Rough figures, taken from calculations and perturbed at random.

In the approximate HSE description of an indium vacancy paired with silicon on the gallium site in CuAu-I ordered InGaAs$_2$ (alloy with ordered site occupancy) (remark: Si_Ga–v_In can rearrange into a lower defect; v_In can rearrange into a lower defect), the E$_b$ ((Si$_{\mathrm{Ga}}$-V$_{\mathrm{In}}$)[0] formed from Si$_{\mathrm{Ga}}$[+] + V$_{\mathrm{In}}$[-], energy cost of separating the pair) is 0.1 eV.
In the approximate r²SCAN description of hafnium on the aluminum site paired with hafnium on the aluminum site in wurtzite AlN, the E$_b$ ((Hf$_{\mathrm{Al}}$-Hf$_{\mathrm{Al}}$)[2-] formed from Hf$_{\mathrm{Al}}$[-] + Hf$_{\mathrm{Al}}$[-], energy cost of separating the pair) is about 1.1 eV.
With the approximate r²SCAN functional, the E$_b$ ((Ge$_{\mathrm{La}}$-V$_{\mathrm{O}}$)[-] formed from Ge$_{\mathrm{La}}$[-] + V$_{\mathrm{O}}$[0], energy cost of separating the pair) for an oxygen vacancy paired with germanium on the lanthanum site in A-La$_2$O$_3$ works out to about 1.11 eV.
With exchange and correlation described by approximate HSE, the E$_b$ ((Ga$_{\mathrm{As}}$-Ga$_{\mathrm{As}}$)[2-] formed from Ga$_{\mathrm{As}}$[-] + Ga$_{\mathrm{As}}$[-], energy cost of separating the pair) for a gallium-on-arsenic antisite defect paired with a gallium-on-arsenic antisite defect in zinc blende GaAs (No. 216) is 0.2 eV.
The approximate HSE value of the E$_b$ (Fermi energy at the conduction band edge, energy cost of separating the pair) for an interstitial potassium atom paired with carbon on the silicon site in α-quartz SiO$_2$ (No. 154) (remark: the host may rearrange around C_Si–K_i(-1); some electrons of C_Si(-2) may be the host's own; the host may rearrange around C_Si(-2); the host may rearrange around K_i(-1)) is 1.5 eV.
The predicted E$_b$ (Fermi energy at the valence band edge, energy cost of separating the pair) for phosphorus on the silicon site paired with nitrogen on the oxygen site in ZrSiO$_4$ (No. 141) (remark: N_O–P_Si(+6) may not be converged; N_O(+5) can rearrange into a lower defect; N_O(+5) may not be converged; the host may rearrange around N_O(+5)), using approximate HSE, is -2.27 eV.
Within the approximate PBE0 approximation, the E$_b$ ((Be$_{\mathrm{Al}}$-S$_{\mathrm{N}}$)[0] formed from Be$_{\mathrm{Al}}$[-] + S$_{\mathrm{N}}$[+], energy cost of separating the pair) for sulfur on the nitrogen site paired with beryllium on the aluminum site in 2H-AlN takes the value 1.46 eV.
Method: approximate HSE; property: E$_b$ (Fermi energy at the valence band edge, energy cost of separating the pair); structure: a zinc vacancy paired with lithium on the zinc site in wurtzite ZnO (remark: Li_Zn–v_Zn(+1) can rearrange into a lower defect; a level of Li_Zn(0) may be missing; Li_Zn probably holds its hole too weakly here); value: 0.6 eV.
For phosphorus on the tellurium site paired with chlorine on the tellurium site in sphalerite ZnTe (remark: the host may rearrange around Cl_Te–P_Te(-2); the host may rearrange around Cl_Te(-1)), the E$_b$ (Fermi energy at the conduction band edge, energy cost of separating the pair) expected from approximate HSE is about 0.1 eV.
Q: What is the approximate HSE E$_b$ (Fermi energy at the conduction band edge, energy cost of separating the pair) for Ti on Hf's site next to a vacancy of Hf in HfO2 (Pca21) (remark: Ti_Hf–v_Hf(-6) may not be converged; Ti_Hf–v_Hf can rearrange into a lower defect; v_Hf(-4) may not be converged; v_Hf can rearrange into a lower defect)? A: -1.11 eV.
Approximate HSE puts the E$_b$ ((V$_{\mathrm{Ga}}$-V$_{\mathrm{P}}$)[3-] formed from V$_{\mathrm{Ga}}$[2-] + V$_{\mathrm{P}}$[-], energy cost of separating the pair) for a phosphorus–gallium divacancy in zinc blende GaP (remark: v_Ga can rearrange into a lower defect; v_P can rearrange into a lower defect) at about 1.30 eV.
For yttrium on the germanium site paired with nitrogen on the oxygen site in alpha-quartz GeO$_2$ (remark: N_O–Y_Ge can rearrange into a lower defect; Y_Ge can rearrange into a lower defect), the E$_b$ ((N$_{\mathrm{O}}$-Y$_{\mathrm{Ge}}$)[-] formed from N$_{\mathrm{O}}$[0] + Y$_{\mathrm{Ge}}$[-], energy cost of separating the pair) expected from approximate PBE0 is about -0.76 eV.
With exchange and correlation described by approximate r²SCAN, the E$_b$ ((Zr$_{\mathrm{Hf}}$-V$_{\mathrm{Hf}}$)[-] formed from Zr$_{\mathrm{Hf}}$[0] + V$_{\mathrm{Hf}}$[-], energy cost of separating the pair) for a hafnium vacancy paired with zirconium on the hafnium site in ferroelectric orthorhombic HfO$_2$ (remark: the host may rearrange around Zr_Hf–v_Hf(-1); Zr_Hf–v_Hf can rearrange into a lower defect; the host may rearrange around v_Hf(-1); v_Hf can rearrange into a lower defect) is 0.55 eV.
For calcium on the aluminum site paired with calcium on the aluminum site in w-AlN, the E$_b$ ((Ca$_{\mathrm{Al}}$-Ca$_{\mathrm{Al}}$)[2-] formed from Ca$_{\mathrm{Al}}$[-] + Ca$_{\mathrm{Al}}$[-], energy cost of separating the pair) at the approximate HSE level of theory is about -0.6 eV.
For an oxygen vacancy paired with calcium on the gallium site in β-Ga$_2$O$_3$ (No. 12), the E$_b$ ((Ca$_{\mathrm{Ga}}$-V$_{\mathrm{O}}$)[-] formed from Ca$_{\mathrm{Ga}}$[-] + V$_{\mathrm{O}}$[0], energy cost of separating the pair) expected from approximate HSE is 0.4 eV.
Note on zirconium on the aluminum site paired with titanium on the aluminum site in wurtzite AlN (No. 186): E$_b$ ((Ti$_{\mathrm{Al}}$-Zr$_{\mathrm{Al}}$)[0] formed from Ti$_{\mathrm{Al}}$[0] + Zr$_{\mathrm{Al}}$[0], energy cost of separating the pair) with approximate r²SCAN is 1.02 eV.
For a system consisting of yttrium on the hafnium site paired with lanthanum on the hafnium site in HfZrO$_4$ (No. 7, alloy with ordered site occupancy), the approximate HSE E$_b$ ((La$_{\mathrm{Hf}}$-Y$_{\mathrm{Hf}}$)[0] formed from La$_{\mathrm{Hf}}$[0] + Y$_{\mathrm{Hf}}$[0], energy cost of separating the pair) is about 0.75 eV.
The approximate HSE functional places the E$_b$ ((H$_{\mathrm{i}}$-H$_{\mathrm{i}}$)[2+] formed from H$_{\mathrm{i}}$[+] + H$_{\mathrm{i}}$[+], energy cost of separating the pair) for an interstitial hydrogen atom paired with an interstitial hydrogen atom in hexagonal La$_2$O$_3$ at 0.55 eV.
